- Cs<sub>2</sub>SrTaO<sub>4</sub>F in Cmcm: ML-HSE06 optical dielectric constant 2.7